SrV<sub>2</sub>Co<sub>13</sub>O<sub>21</sub> (#174) by ML-r²SCAN+U → hole effective mass m<sub>p</sub>* 11.9 m0
Mg2Mo3O8 (P63mc), N on O's site by ML-r²SCAN with HSE06 band edges (remark: further charges may be stable) → (1−/0) CTL above the VBM 1.17 eV
I-42d SiO2(100) on F-43m Li2AgSb(100) by ML-r²SCAN+rVV10 with HSE06 band edges → valence band offset (SiO<sub>2</sub> relative to Li<sub>2</sub>AgSb) -5.89 eV
InAl<sub>3</sub>P<sub>4</sub> (#215), P on the Al site by ML-r²SCAN with HSE06 band edges (remark: further charges may be stable) → (0/1+) CTL above the VBM 1.51 eV
bilayer AlSiTe3 by ML-r²SCAN+rVV10 (remark: this method failed a lab check) → W<sub>sep</sub> 0.246 J m-2
BaSrSiO4 (P21/c) by ML-r2SCAN → formation energy -3.28 eV/atom
Yb<sub>2</sub>Fe<sub>3</sub>Ni<sub>6</sub>S<sub>11</sub> (#183) by ML-r2SCAN → estimated band gap 0.00 eV
MnAs2O6 (P63/mcm), (10-12) surface by ML-r2SCAN → VBM depth below vacuum 6.37 eV
tetragonal Ba<sub>2</sub>ZnN<sub>2</sub> (101) on top of β-BaO<sub>2</sub>H<sub>2</sub> (10-1) by ML-r²SCAN+rVV10 (remark: this method failed a lab check) → ideal work of separation 0.98 J m-2
NaC<sub>2</sub>N<sub>2</sub> (#156) by ML-HSE06 → estimated band gap 4.41 eV
TaV (P-62m), (10-11) surface by ML-RPBE → RPBE adsorption energy of OH -1.88 eV
Dy<sub>3</sub>NiGaS<sub>7</sub> (#173), temperature: 300 by ML-r²SCAN+rVV10 → isotopically pure average lattice thermal conductivity at 300 K (r2SCAN, BTE) 1.79 W m-1 K-1